Properties predicted by machine learning for possibly hypothetical materials:

ML-r²SCAN predicts that yttrium technetium tin nitride (Y$_3$Tc$_3$SnN$_4$) [Pccm] has a K$_0$ of 176 GPa.

ML-r²SCAN gives nickel gallium boride (Ni$_3$GaB) [P6$_3$/mmc] a K$_0$ of 198 GPa.

ML-r²SCAN predicts that V$_5$Ge$_2$B [I4/mcm] has a K$_0$ of 191 GPa.

ML-r²SCAN predicts that PbHf$_{12}$MgGe$_4$C$_6$ [Pmm2] has a K$_0$ of 148 GPa.

ML-r²SCAN+rVV10 predicts that Ba$_6$Si$_2$B$_2$Sb$_4$O$_9$ [P2$_1$2$_1$2] has a K$_0$ of 54 GPa.

ML-r²SCAN predicts that Ni9Sn2Ge [P4/mmm] has a K$_0$ of 195 GPa.

ML-r²SCAN predicts that Ba2Nb3In12Sn2 [R3m] has a K$_0$ of 60 GPa.

ML-r²SCAN gives Pd$_2$Ag$_6$Ga$_{15}$Zn$_3$Al$_6$ [P4$_2$/m] a K$_0$ of 85 GPa.

ML-r²SCAN predicts that Be$_2$SeS [I$\bar{4}$2d] has a K$_0$ of 88 GPa.

ML-r²SCAN predicts that intermetallic TmAgAl [Pnma] has a K$_0$ of 87 GPa.

ML-r²SCAN gives Li4RuIrO6 [C2] a K$_0$ of 114 GPa.

ML-r²SCAN predicts that Hf5Ti4C6N3 [P4/mmm] has a K$_0$ of 262 GPa.